According to ML-r2SCAN+U+rVV10 shifted to the HSE06 gap, ordered MnCdIBr₁.₅Cl₁.₅ in #1 has a Abbe number of 23.1.

At the ML-r2SCAN+rVV10 shifted to the HSE06 gap level, C₃H₇Cl₂NO₂Pb in #14 shows a Abbe number of 25.0.